Learned estimates of DFT results for materials that may not exist:

When glassy Ta22.5Si8.7O59.2N9.6 is calculated with ML-r2SCAN (remark: a learned potential made the glass), the formation energy is -2.62 eV/atom.

When orthorhombic Ta2SiO7 (Cccm) is calculated with ML-HSE06, the predicted band gap is 4.48 eV.